Surrogate-model predictions for real and hypothetical materials

We ran ML-r²SCAN+U on tetragonal Co30NiFeO32 (P4/mmm) (remark: without LO-TO splitting) and found that its highest optical phonon frequency at Γ is 585 1/cm. When monoclinic SbSnBTe4 (P21) is calculated with ML-r²SCAN+rVV10 (remark: without LO-TO splitting), the highest optical phonon frequency at Γ is 719 1/cm. When monoclinic barium indium tantalate (C2/m) is calculated with ML-r²SCAN (remark: without LO-TO splitting), the highest optical phonon frequency at Γ is 824 1/cm. When triclinic Nb5(AsF4)2F4 (P-1) is calculated with ML-r²SCAN (remark: without LO-TO splitting), the highest optical phonon frequency at Γ is 585 1/cm.